We used a machine-learned model to estimate what the named method would give for every value below; these are not calculations or measurements. Some random noise has been added.

ML-estimated r2SCAN | Be substituting for Si at the boundary between Si(001) and a film of amorphous Ta0.6Si0.4O2.3 (remark: an idealized interface; a learned potential made the glass) | interface segregation energy (lowest-energy interface site minus semiconductor bulk site) | -0.86 eV
For a single Hf adatom directly beside a single Te atom replacing S in monolayer WS2, the binding energy (cost of moving the two defects far apart, all species neutral) expected from ML-estimated HSE06 is -0.4 eV.
Q: What is the ML-estimated r2SCAN dopant segregation energy (best interface site relative to the semiconductor interior, negative if the interface is preferred) for the Ga-on-Si substitution located at the Si(001)/CuS2 boundary (remark: an idealized interface)? A: about -1.0 eV.
ML-estimated HSE06 puts the defect-defect binding energy for Mn on the Ge sublattice adjacent to one Co atom in an interstitial position in GeO2 (P3121) (remark: all defects neutral) at 4.3 eV.
The binding energy for one Co atom in an interstitial position and a single Sn atom replacing Ga in adjacent positions in the GaN (P63mc) lattice (remark: all defects neutral), according to ML-estimated HSE06, is 0.86 eV.
The ML-estimated HSE06 result for the pair dissociation energy (energy needed to split the neutral pair into isolated neutral defects) of the 1NN complex of P at a site normally held by O with the Al_Sc substitutional defect in bixbyite Sc2O3 is 0.5 eV.
The ML-estimated HSE06 binding energy (energy released when two neutral defects form a neutral pair) for a pair of adjacent defects in zinc-blende GaAs comprising one B atom in an interstitial position and a single Cl atom replacing As is 2.2 eV.
What does ML-estimated HSE06 give for the pair binding strength (energy by which the neutral pair lies below its separate neutral constituents) of an extra Ti atom between lattice sites as a nearest neighbour of an extra W atom between lattice sites in CeO2 (Fm-3m)? about 0.7 eV.
In the case of the nearest-neighbour configuration of one Zn atom in place of a host Ti atom and Br substituting for O in TiO2 (P42/mnm), the binding energy (separated minus paired, all defects neutral) from ML-estimated HSE06 is 3.9 eV.
The predicted pair binding energy for the 1NN complex of Ba on the Si sublattice with one Ba atom in place of a host Si atom in SiGe (F-43m) (remark: all defects neutral), using ML-estimated HSE06, is about 1.40 eV.
Within the ML-estimated HSE06 approximation, the defect-pair binding energy (all species neutral, positive for attraction) for one Pd atom in place of a host Si atom paired with the H_C substitutional defect at nearest-neighbour distance in 3C-SiC takes the value 3.46 eV.
Applied to a complex of one vacancy and two Al and one S on adjoining lattice sites in germanium (remark: all defects neutral), ML-estimated HSE06 gives the total binding energy as 3.20 eV.
With ML-estimated r2SCAN, the interfacial dopant segregation energy for TaB2 (AlB2 type) on Si(001) with interstitial Ta at the interface (remark: an idealized interface) is -2.64 eV.
If you need the relaxed work of separation for Rh(111) on SrHfO3(001) (orthorhombic perovskite structure) with 9.6 atoms of O per square nanometre where the two meet (remark: not checked against measurements), ML-estimated r2SCAN gives about 0.5 J/m2.
For interstitial Cl in the first coordination shell of an extra Cu atom between lattice sites in silicon, the neutral binding energy (referenced to the two isolated neutral defects, positive if pairing is favoured) at the ML-estimated HSE06 level of theory is 0.0 eV.
With exchange and correlation described by ML-estimated HSE06, the interstitial-to-cluster binding energy for interstitial Au added to a monovacancy with two Ge substituted in its first shell in Si (remark: all defects neutral) is 5.42 eV.
With exchange and correlation described by ML-estimated r2SCAN, the interfacial work of separation (both surfaces relaxed, impurity retained by the one that binds it more strongly) for Cr(110) in contact with VC(001) (rock salt structure) across an interface containing P at a coverage of 2/3 ML (remark: not checked against measurements) is about 0.8 J/m².
